ML-DFT-r2SCAN gives RbZn6 (Cmcm) a bulk resistivity at room temperature of 28.2 μΩ cm.